Learned estimates of DFT results:

Crystal & Symmetry & Theory & Remark & Result \\
\hline
SrMg2Bi2 & I4/mmm & ML-r2SCAN+rVV10 & - & shear modulus μ 15.1 GPa \\
Nb(110) on ZnTiO3(10−14) (ilmenite structure) & - & ML-r2SCAN+rVV10 with HSE06 band edges & - & Schottky barrier Φ$_n$ 0.99 eV \\
KNbO$_3$/Ba$_x$Ca$_{1-x}$HfO$_3$ (x = 0.5) heterostructure, pseudomorphic on Ba$_{0.5}$Sr$_{0.5}$ZrO$_3$(001) & - & an ML model of a dielectric-dependent hybrid + SOC & this method failed a lab check & valence band offset of KNbO$_3$ with respect to Ba$_{0.5}$Ca$_{0.5}$HfO$_3$ 0.74 eV \\
GdW$_2$O$_6$N & No. 205 & ML-DD-r2SCANH with spin-orbit coupling & - & estimated E$_{gap}$ 6.45 eV \\